Within ML-r2SCAN+rVV10, the (010) surface of Ge2SeS (Pmn21) (from the bulk band edges) is found to have an IP of 4.81 eV.
Within ML-DFT-HSE06, the (0001) surface of Ba3(LaO3)2 (R-3c, no. 167) (from the bulk band edges) is found to have an IP of 3.56 eV.
The (100) surface of Cu3VS4 (P-43m) (from the bulk band edges) was studied in ML-DFT-r2SCAN, where its IP equals 4.48 eV.
Within ML-DFT-r2SCAN, the (21-30) surface of Sc2(TeO3)3 (P63/m, no. 176) (from the bulk band edges) is found to have an IP of 6.85 eV.
Within ML-DFT-HSE06, the (001) surface of SrCaSn(PO4)2 (P21/m, no. 11) (from the bulk band edges) is found to have an IP of 6.51 eV.
Within ML-DFT-HSE06, the (211) surface of BeB9O13(OH)3 (P1, no. 1) (from the bulk band edges) is found to have an IP of 9.30 eV.
Within ML-DFT-HSE06, the (10-10) surface of Ca(OH)Br (P63mc) (from the bulk band edges) is found to have an IP of 7.79 eV.
The (001) surface of RbAgO (I4/mmm, no. 139) (from the bulk band edges) was studied in ML-DFT-r2SCAN, where its IP equals 3.64 eV.
Within ML-DFT-HSE06, the (100) surface of CoPTe (Pbca, no. 61) (from the bulk band edges) is found to have an IP of 5.19 eV.
Within ML-DFT-HSE06, the (001) surface of ErCuW2O8 (P-1, no. 2) (from the bulk band edges) (remark: 4f levels left out) is found to have an IP of 7.00 eV.
The (0001) surface of Tl6TeS2 (P31m) (from the bulk band edges) was studied in ML-DFT-HSE06, where its IP equals 4.29 eV.
Within ML-DFT-HSE06, the (0001) surface of KLaMo2O8 (P-3m1, no. 164) (from the bulk band edges) is found to have an IP of 7.66 eV.
The (110) surface of CuWO4 (P2/c, no. 13) (from the bulk band edges) was studied in ML-DFT-r2SCAN, where its IP equals 7.58 eV.
Within ML-DFT-r2SCAN, the (100) surface of Sr2Al2O5 (Pnma) (from the bulk band edges) is found to have an IP of 5.12 eV.
Within ML-DFT-r2SCAN, the (011) surface of PbMg11Zn24O36 (Fmm2, no. 42) (from the bulk band edges) is found to have an IP of 5.16 eV.
Within ML-DFT-HSE06, the (010) surface of CaY2BeO5 (Pna21, no. 33) (from the bulk band edges) is found to have an IP of 6.73 eV.